Machine-learning estimates for real and hypothetical materials (not first-principles results)

ScTiGe (space group P4/nmm), Sc and Ti on each other's sites, charge: 0 by ML-r²SCAN -> swap energy ΔE_swap for two nearby atoms 1.0 eV
a-B0.39Ge0.33Al0.19P0.09O1.755 by ML-r2SCAN+rVV10 (remark: a learned potential made the glass) -> mass density 2.8 g/cm^3
RaSr3Zr4O12 (space group P4/mmm), O vacancy migration, ion charge: -2, path: the easiest by ML-HSE06 on a learned potential's paths -> migration energy barrier 0.6 eV
CaRuGa (space group P4/nmm) by ML-r2SCAN+rVV10 -> bulk elastic modulus 57 GPa